Estimated by a model fitted to DFT

HfO2 (space group Pca21), complex of a zirconium atom occupying a hafnium site and a hydrogen interstitial by ML-predicted HSE06 -> binding energy (positive if they attract) (Zr_Hf(0) + H_i(+1) → Zr_Hf–H_i(+1)) -0.02 eV